| formula | space group | theory | interband ε2 (3 eV) |
|---|---|---|---|
| La$_{3}$Ni$_{4}$Ti$_{7}$ | P4/mmm, #123 | ML-DFT-r2SCAN | 15.3 |
| ScIr$_{6}$Ag$_{6}$ | Immm, #71 | ML-DFT-r2SCAN | 14.4 |
| Ba$_{2}$SrGa | P4/mmm, #123 | ML-DFT-r2SCAN | 4.08 |
| Mn2NbIr | P4/mmm | ML-DFT-r2SCAN | 22.2 |
| SrEuO$_{2}$ | Pm$\bar{3}$m, #221 | ML-DFT-r2SCAN | 0.631 |
| Hf$_{4}$ZrScAl$_{6}$ | P$\bar{6}$2m, #189 | ML-DFT-r2SCAN | 15.3 |
| BiAlCe₆ | P4/mmm, no. 123 | ML-DFT-r2SCAN | 13.6 |
| Zr$_{5}$Sc$_{10}$Ru$_{3}$ | P$\bar{6}$m2, #187 | ML-DFT-r2SCAN | 15.0 |
| RuAlZnIn | F$\bar{4}$3m, #216 | ML-DFT-r2SCAN | 15.9 |
| Y$_{6}$TiGeSe$_{8}$ | F$\bar{4}$3m, #216 | ML-DFT-r2SCAN | 3.81 |
| Y$_{4}$Fe$_{3}$Ag | R$\bar{3}$m, #166 | ML-DFT-r2SCAN | 9.9 |
| Na$_{8}$Ca$_{2}$Ga$_{10}$Ag$_{3}$Pt$_{3}$ | P4/mmm, #123 | ML-DFT-r2SCAN | 8.0 |
| U8Ge | I4/mmm | ML-DFT-r2SCAN | 21.8 |
| NbCrGaC | P-3m1 | ML-DFT-r2SCAN | 17.6 |
| Pd8CuP2 | C2/m | ML-DFT-r2SCAN | 11.2 |
| MoRh2Pt | Ama2 | ML-DFT-r2SCAN | 31.7 |
| Sc18Te6As3P3S4 | Pnma | ML-DFT-r2SCAN | 7.54 |
| Mg$_{2}$Ni$_{3}$Ga$_{5}$ | Ibam, #72 | ML-DFT-r2SCAN | 14.7 |
| Ti$_{2}$Ir$_{5}$Pt | Pbam, #55 | ML-DFT-r2SCAN | 35.0 |
| Li$_{4}$RhH$_{5}$ | Pmmm, #47 | ML-DFT-r2SCAN | 2.25 |
| Ca$_{2}$Mg$_{3}$Fe$_{2}$ | C2/m, #12 | ML-DFT-r2SCAN | 7.55 |
| VCo$_{7}$N$_{8}$ | Fm$\bar{3}$m, #225 | ML-DFT-r2SCAN | 13.6 |
| La$_{7}$ZrZn$_{8}$Pd | Cmm2, #35 | ML-DFT-r2SCAN | 9.0 |
| Rh$_{8}$In$_{5}$Si$_{4}$ | Cmmm, #65 | ML-DFT-r2SCAN | 10.8 |
| SrGa2Au2 | P-1 | ML-DFT-r2SCAN | 8.7 |
| ZrAuHf | P$\bar{6}$m2, #187 | ML-DFT-r2SCAN | 13.1 |
| SnSbTe2 | P4/mmm | ML-r²SCAN+rVV10 | 6.75 |
| BaPd$_{4}$Mn$_{6}$ | P$\bar{6}$m2, #187 | ML-DFT-r2SCAN | 11.3 |
| Zr$_{2}$TaGa | Fm$\bar{3}$m, #225 | ML-DFT-r2SCAN | 19.6 |
| YMnZn$_{4}$Cu$_{4}$Rh$_{4}$ | P1, #1 | ML-DFT-r2SCAN | 13.1 |
| Zr$_{4}$NbS$_{4}$ | I4/m, #87 | ML-DFT-r2SCAN | 10.0 |
| Ca5AuIn2 | I4/mcm | ML-DFT-r2SCAN | 3.28 |